# Estimates from a network trained on simulations for real and hypothetical materials

ML-RPBE run on cubic TaTc4Pb(100) in No. 216 finished: hydrogen adsorption energy calculated with the RPBE functional = -0.56 eV
ML-HSE run on Cs2NaVF6 in C2/m finished: predicted band gap = 3.63 eV
ML-r²SCAN+U run on VSiO(PO4)2 in P4/ncc, neutral Si vacancy, Si-rich finished: formation energy E_f = 12.50 eV
ML-r²SCAN+D4 run on orthorhombic Sr3H3I2BrO3 in No. 25 (remark: without LO-TO splitting) finished: ω_max(Γ) = 3696 1/cm
ML-r²SCAN with hybrid band edges run on film of a-P0.9Sc0.1O2.4 on GaN (remark: a learned potential made the glass; this method failed a lab check) finished: conduction-edge offset (insulator minus the semiconductor) = 4.89 eV
ML-r²SCAN+rVV10 with HSE06 band edges run on Ta(110) on a K-terminated KMgF3(001) substrate finished: n-type barrier height = 2.92 eV
ML-HSE run on cubic Al4BiAs3(221) in No. 215, from the bulk band edges finished: ionization potential = 5.30 eV
an ML model of a dielectric-dependent hybrid+SOC run on Sr0.5Pb0.5Zr0.75Hf0.25O3/LaxY1−xLuO3 (x = 0.5), strained to PbZrO3 (001) (remark: this method failed a lab check) finished: valence band offset Ev(first layer) − Ev(second layer) = 0.24 eV
ML-r²SCAN+rVV10 run on AlInAs2(100) [zincblende (110)]/Ag2BaS2(0001) junction (remark: this method failed a lab check) finished: interface separation energy = 0.75 J m-2
ML-r²SCAN run on Mn3Hf on amorphous ZrO2 (remark: a learned potential made the glass; this method failed a lab check) finished: Φm,eff = 3.88 eV
ML-r²SCAN+rVV10 with HSE06 band edges run on C2/m As2Te3(001) on I4mm BaSrTi2O6(110) [perovskite (100)] finished: valence band offset Ev(film) − Ev(substrate) = 2.40 eV
ML-r²SCAN with HSE06 band edges run on ZrPt3/In2AsP(110) interface (remark: this method failed a lab check) finished: n-type barrier height = -0.06 eV
ML-r²SCAN+rVV10 run on Rh(001) on an Y-terminated YB2(0001) substrate (remark: this method failed a lab check) finished: work of interfacial separation per unit area = 4.84 J m-2
ML-r²SCAN+rVV10 run on Ru(10-11)/1L-MoSSe (S side down) finished: unrelaxed work of separation W_sep = 1.85 J m-2
ML-r²SCAN+rVV10 run on (Hf0.93Si0.07)O2 glass (remark: a learned potential made the glass) finished: formation energy per atom (E_form) = -3.68 eV per atom
ML-r²SCAN run on rhombohedral Cu6As(10-14) in No. 166 finished: specific surface energy = 1.14 J m-2
ML-r²SCAN+rVV10 run on S-Te-As glass (9 at.% Te and 7 at.% As, balance S) (remark: a learned potential made the glass) finished: E = 11.2 GPa
ML-HSE run on rhombohedral SnPb3Au8O20 in No. 160 finished: predicted band gap = 1.89 eV
an ML model of the study of adsorption in HSE06+D4 (starting from r²SCAN's structures) run on CoNiIr2 in P4/mmm, (102) surface finished: HSE06-D4 Ead of O = 0.18 eV
ML-r²SCAN run on orthorhombic V6Mo5Mn in No. 71, Mo and Mn on each other's sites, charge: 0 finished: formation energy of a close antisite pair = -0.16 eV
ML-r²SCAN+rVV10 run on amorphous Ge46Al32Zr15Ti7 oxynitride with 21% N (remark: a learned potential made the glass) finished: E = 118 GPa
ML-r²SCAN+rVV10 run on Pt(001) on a LiGaO2(100) substrate (remark: this method failed a lab check) finished: work of interfacial separation per unit area = 2.01 J m-2
ML-r²SCAN, from the Fermi surface run on trigonal Y5Sc3SbS8 in No. 164 finished: directionally averaged Drude plasma energy = 3.83 eV
ML-r²SCAN run on zirconium tin bismuth oxide glass (Zr0.62Sn0.2Bi0.18O1.91) (remark: a learned potential made the glass) finished: static relative permittivity = 22.0